Approximate values: calculated results with some random noise added.

Checked the approximate r2SCAN energy of segregation from the silicon interior to the interface for Te_Ge or Te_Si at the interface between Si and the Si0.75Ge0.25(001) substrate (0.83·10¹⁴ at./cm²) (remark: the alloy is an ordered stand-in) and got about 0.03 eV.
For a system consisting of the Sn-on-Al or Sn-on-In substitutional defect at the interface of In0.5Al0.5As on (001) InP (1.43·10¹⁴ at./cm²), the approximate r2SCAN E_seg (relative to bulk In0.5Al0.5As) is 0.0 eV.
Turning to Be in place of Al or Ga at the interface of Al0.25Ga0.75N on GaN(0001) (2.85×10¹⁴ per cm²), the approximate HSE06 energy of partitioning from GaN into Al0.25Ga0.75N amounts to about 0.04 eV.
The approximate HSE06 value of the (2−/4−) defect level below the bottom of the conduction band for P on Si's site next to P on Si's site in β-Si3N4 (P63/m) (remark: some electrons of P_Si–P_Si(-4) may be the host's own; P_Si–P_Si(-4) may not be converged) is 0.4 eV.
With exchange and correlation described by approximate r2SCAN+rVV10 with HSE06 band edges, the Ec(CuPN2) - Ec(MgB4) for chalcopyrite-type CuPN2(100) on top of orthorhombic MgB4(100) is about 0.87 eV.
Within the approximate HSE06 approximation, the E_seg (relative to bulk Si0.25Ge0.75) for Al in place of Ge or Si at the interface of Ge on Si0.25Ge0.75(001) (1.59×10¹⁴ per cm²) (remark: the alloy is an ordered stand-in) takes the value about -0.1 eV.
Within the approximate r2SCAN+rVV10 with HSE06 band edges approximation, the Ev(HfSe2) - Ev(Mo0.5W0.5S2) for Mo0.5W0.5S2 on HfSe2 (remark: this method failed a lab check: barrier for holes) takes the value 0.72 eV.
In the case of Mo0.75W0.25S2/MoTeSe bilayer (remark: this method failed a lab check: barrier for holes), the Ev(MoTeSe) - Ev(Mo0.75W0.25S2) from approximate r2SCAN+rVV10 with HSE06 band edges is about 0.14 eV.
For reference, the approximate HSE06 Eb (Cl(O)^• + N(O)^× → (Cl(O)-N(O))^•, energy cost of separating the pair) for the complex formed by a chlorine-on-oxygen substitution and a nitrogen-on-oxygen substitution (ClO–NO) in monoclinic Ga2O3 is about -0.05 eV.
With approximate HSE06, the (0/−) defect level below the bottom of the conduction band for the complex formed by a tungsten-on-hafnium substitution and a native oxygen interstitial (W(Hf)–O(i)) in baddeleyite-type HfO2 is 2.3 eV.
If approximate r2SCAN is used for a film of crystalline Ti3Ru on HfO2, with 4.5 O/nm² at the interface (remark: a learned potential made the glass), the resulting work of separation with slabs frozen at the interface geometry is about 4.06 J m⁻².
For the unrelaxed interfacial cleavage energy for monolayer InSe on Mo(100) (remark: the sheet didn't stay whole), the approximate r2SCAN+rVV10 value is about 4.58 J m⁻².
This section concerns the complex formed by a cadmium-on-gallium substitution and a gallium vacancy defect (CdGa–VGa) in GaP (remark: Cd_Ga–v_Ga(0) can rearrange into a lower defect; the host may rearrange around Cd_Ga–v_Ga(0); Cd_Ga–v_Ga can rearrange into a lower defect; v_Ga can rearrange into a lower defect), whose Eb (neutral defects, energy cost of separating the pair) in approximate HSE06 is 1.6 eV.
The value we adopt for the approximate HSE06+SOC Ev(Hg0.3125Cd0.6875S) - Ev(Hg0.4375Zn0.5625Se) of the Hg0.3125Cd0.6875S/Hg0.4375Zn0.5625Se interface, strained to InP (001) is about -0.64 eV.
The short answer is that the approximate r2SCAN vacancy formation energy (VFE) for Vac(Ir)-mediated Ru(Ir) diffusion in Ir is 1.69 eV.
